Surrogate-model predictions

Task: estimate the ML-predicted DFT-HSE06 result for a complex of a N interstitial and interstitial Na (Nᵢ–Naᵢ) in GaN.
Answer: E_bind (Nᵢ¹⁺ + Naᵢ¹⁺ ⇌ (Nᵢ-Naᵢ)²⁺, positive if bound) -0.38 eV

Task: estimate the surrogate DFT-HSE06 result for a complex of substitutional N on the O site and substitutional Sn on the Hf site (N_O–Sn_Hf) in monoclinic HfO₂.
Answer: E_bind (neutral pair from neutral constituents, positive if bound) 0.31 eV